Machine-learning estimates, not calculations

CoGe2 (111) (Cmce)/Ba3SnO (100) (Pm-3m) / estimated r²SCAN+rVV10 / separation work: 1.72 J m-2
BaTiO3 (110) (P4mm)/K2Te (110) (Fm-3m) / estimated r²SCAN+rVV10 / separation work: 0.73 J m-2
Ba2Nb5O9 (001) (P4/mmm)/ErSb (100) (Fm-3m) / estimated r²SCAN+rVV10 / separation work: 1.66 J m-2
TaNi2 (001) (I4/mmm)/Co2Al9 (101) (P2_1/c) / estimated r²SCAN+rVV10 / separation work: 4.17 J m-2
FeNi3 (111) (Pm-3m)/Pb2ZrTiO6 (110) (I4mm) [perovskite (100)] / estimated r²SCAN+rVV10 (remark: this method failed a lab check: work of separation) / separation work: 1.43 J m-2
La (001)/YF3 (111) stack / estimated r²SCAN+rVV10 (remark: this method failed a lab check: a work of adhesion's change between two substrates) / ideal work of separation (W_sep): 0.9 J m-2
Cmcm CaAg(010) on Fm-3m Mg2Sn(111) / estimated r²SCAN+rVV10 (remark: this method failed a lab check: work of separation) / separation work: 1.1 J m-2
LuN (100) (Fm-3m)/TeO2 (101) (P4_12_12) / estimated r²SCAN+rVV10 / separation work: 1.35 J m-2